Estimates for ideal, clean interfaces

1. Pt$_{2}$B(0001) deposited on Y$_{5}$Si$_{3}$(0001): ML-estimated r2SCAN+rVV10 work of separation per unit area 3.04 J m-2
2. Os(10-11) deposited on Hf$_{3}$Te$_{2}$(001): ML-estimated r2SCAN+rVV10 work of separation per unit area 1.55 J m-2
3. MgB$_{2}$(10-10) deposited on BaZnO$_{2}$(10-10): ML-estimated r2SCAN+rVV10 (remark: this method failed a lab check: work of separation) work of separation per unit area 3.22 J m-2
4. P63/mmc Ta4AlC3(0001) on Pm-3m NiAl(111): ML-estimated r2SCAN+rVV10 work of separation per unit area 4.5 J m-2
5. Pt(001) on SiC(11−20) (4H structure): ML-estimated r2SCAN+rVV10 (remark: this method failed its lab check) interface separation energy 3.99 J m-2
6. Pb(001) on a Ta$_{2}$Si(112) substrate: ML-estimated r2SCAN+rVV10 (remark: this method has passed no lab check, and failed one on pairs that react) interface separation energy 1.79 J m-2
7. TaIr$_{3}$(111) deposited on Mg$_{3}$Sb$_{2}$(0001): ML-estimated r2SCAN+rVV10 (remark: this method failed a lab check: work of separation) work of separation per unit area 2.09 J m-2
8. Pd$_{4}$Se(100) deposited on ZnGa$_{2}$Se$_{4}$(100): ML-estimated r2SCAN+rVV10 (remark: this method failed a lab check: work of separation) work of separation per unit area 1.54 J m-2